Machine-learning estimates for real and hypothetical materials (not simulated directly):

ML-r²SCAN+rVV10 with HSE06 band edges predicts that Sb on the Te site in SiAsTe3 [#148] (under the most favorable growth conditions for the defect) (remark: further charges may be stable) has a defect formation energy E^f for a mid-gap Fermi level of 0.4 eV.

ML-r²SCAN with HSE06 band edges predicts that N on the Ge site in LiGaGe [#216] (under the most favorable growth conditions for the defect) (remark: further charges may be stable) has a defect formation energy E^f for a mid-gap Fermi level of 3.4 eV.

ML-r²SCAN with HSE06 band edges predicts that a Mg interstitial in ordered In0.5Ga0.5AgTe0.5S1.5 [#2] (under the most favorable growth conditions for the defect) (remark: further charges may be stable) has a defect formation energy E^f for a mid-gap Fermi level of 1.9 eV.

ML-r²SCAN+rVV10 with HSE06 band edges predicts that a Ga antisite on the Se site in BeMnGa4Se8 [#147] (under the most favorable growth conditions for the defect) (remark: further charges may be stable) has a defect formation energy E^f for a mid-gap Fermi level of 2.5 eV.

an ML model of the study of a defect (r²SCAN, against HSE06's band edges, with one trapped carrier's self-interaction removed) predicts that N on Se's site in SbAs3Se6 [P21] (remark: further charges may be stable) has a defect formation enthalpy at mid-gap E_F under the growth conditions most favourable to the defect of 2.4 eV.

ML-r²SCAN+rVV10 with HSE06 band edges predicts that S on the N site in β-ZrNBr (under the most favorable growth conditions for the defect) (remark: further charges may be stable) has a defect formation energy E^f for a mid-gap Fermi level of 1.1 eV.

ML-r²SCAN with HSE06 band edges predicts that Li on the Mg site in MgSe [#225] (under the most favorable growth conditions for the defect) (remark: further charges may be stable) has a defect formation energy E^f for a mid-gap Fermi level of -0.3 eV.

ML-r²SCAN with HSE06 band edges predicts that Mn on the Pt site in PtF4 [#43] (under the most favorable growth conditions for the defect) (remark: further charges may be stable) has a defect formation energy E^f for a mid-gap Fermi level of 0.1 eV.